Estimates, from a fitted model

For each compound: ML-estimated band gap [electron volts]; ML-estimated average volume per atom [Å³]; ML-estimated Debye temperature [K]; ML-estimated static relative permittivity
Ba8Ga10Ag4Se24S 2.25 28 200 11
LiY3Br2O4 5.71 17.0 330 13
NdAlS3 2.70 20 350 19
Cs3Zn5O4 2.10 23 200 10
Li3VB2O6 2.74 9.4 590 7.5
CdLaTe3 0.97 33 170 18
LiSr2.55Ba0.45TaO6 [#167] 4.62 14.2 370 20
Sr3Ge3Gd2Hg3S15 2.67 24 230 16
Ba3GaTe5Ag 1.39 35 170 13
Li2RuS3 0.47 16.3 320 17
ReGe3P3 1.10 17.6 410 19
Rb3AsSe4 2.05 35 140 7.7
P2O2(CN2) 5.29 14.1 420 4.8
Al7Ni3ClO13 3.82 10.1 700 7.9
Bi0.91Sb0.09SeI 1.33 32 130 42
Sr2AgSi3 0.36 24 340 20
AgLaGeS4 2.85 23 250 13
NaPWO5 1.60 12.3 420 10
La2EuBeO5 [P21/c] 2.66 13.3 400 25
Ni2.98Mn0.02V2O8 [#64] 2.23 10.7 540 9
Bi2Te0.02Se2.98 0.33 28 180 100
SbTeBa 0.69 37 170 17
Rb0.8In0.9Sn0.1Se2 2.19 31 150 10
Na3TbF6 9.40 13.8 370 7.0
GdFe2TmO6 1.96 11.4 470 28
Cs2Cu2SnS4 2.33 26 200 9
Tl6TeI4 1.77 38 97 23
PtTl2Se3 0.70 25 140 26
Na2CaV4O11.85S0.15 2.96 14.3 400 7.8
Al2PN3 4.52 10.7 840 11
BaLu2Te3.9Se0.1 1.42 34 180 14
GaP0.6Sb0.4 1.51 23 350 13